Estimated by a model fitted to DFT

| Compound | Method | Remark | Result |
|---|---|---|---|
| Fm-3m Pt(110) on Pm-3m LaSn3(110) | surrogate r2SCAN+rVV10 | - | interface separation energy 3.81 J/m2 |
| Cu2SnTe3(101) [Imm2]/ScAs(100) [Fm-3m] junction | surrogate r2SCAN+rVV10 | - | interface separation energy 0.81 J/m2 |
| Na(110) [Im-3m]/NbN(100) [Fm-3m] junction | surrogate r2SCAN+rVV10 | - | interface separation energy 0.67 J/m2 |
| Fd-3m Pd13Te3(111) on Pm-3m Cu3Au(111) | surrogate r2SCAN+rVV10 | - | interface separation energy 2.79 J/m2 |
| Cu2SnTe3(121) [Imm2]/GaN(110) [F-43m] junction | surrogate r2SCAN+rVV10 | this method failed a lab check: work of separation | interface separation energy 0.77 J/m2 |
| PtIn2(111) [Fm-3m]/CdSe(11-20) [P63mc] junction | surrogate r2SCAN+rVV10 | this method failed a lab check: work of separation | interface separation energy 0.78 J/m2 |
| Hf(0001)/ZrSi2(001) (C49 structure) interface | surrogate r2SCAN+rVV10 | this method has passed no lab check, and failed one on pairs that react | work of interfacial separation per unit area 3.86 J/m2 |
| BaCO3(001) [Pnma]/KLaTe2(11-20) [R-3m] junction | surrogate r2SCAN+rVV10 | - | interface separation energy 0.46 J/m2 |
| NiSi2(110) [Fm-3m]/BiOF(001) [P4/nmm] junction | surrogate r2SCAN+rVV10 | this method failed a lab check: work of separation | interface separation energy 0.39 J/m2 |
| R-3m CuFeO2(01-12) on R-3m NaRhO2(10-14) | surrogate r2SCAN+rVV10 | - | interface separation energy 2.36 J/m2 |
| PtCoO2(0001) [R-3m]/HfRu(110) [Pm-3m] junction | surrogate r2SCAN+rVV10 | - | interface separation energy 6.25 J/m2 |
| PtCoO2(11-20) [R-3m]/Na(110) [Im-3m] junction | surrogate r2SCAN+rVV10 | - | interface separation energy 1.65 J/m2 |